Estimated by a model fitted to DFT

| Formula | Functional | Remark | Separation work [J/m²] |
|---|---|---|---|
| Ni₃Ge(100) (Pm-3m) deposited on LuPd(110) (Pm-3m) | ML-r2SCAN+rVV10 | - | 4.17 |
| TmIn₃(110) (Pm-3m) deposited on Re(10-10) (P6₃/mmc) | ML-r2SCAN+rVV10 | - | 3.25 |
| Pnma Cr3C2(001) on Fm-3m Pt(100) | ML-r2SCAN+rVV10 | - | 5.64 |
| Tl(0001) (P6₃/mmc) deposited on Ti₂O₃(11-20) (R-3c) | ML-r2SCAN+rVV10 | - | 0.61 |
| P42/mnm MgSb2O6(001) on Fm-3m MgS(100) | ML-r2SCAN+rVV10 | - | 1.12 |
| Ba₂TiO₄(001) (P2₁/c) deposited on KHgF₃(110) (Pm-3m) | ML-r2SCAN+rVV10 | - | 0.78 |
| W(110) (Pm-3n) deposited on MoC(10-10) (P-6m2) | ML-r2SCAN+rVV10 | - | 5.76 |
| TbMg(100) (Pm-3m) deposited on CdSe(110) (F-43m) | ML-r2SCAN+rVV10 | this method failed a lab check: work of separation | 2.27 |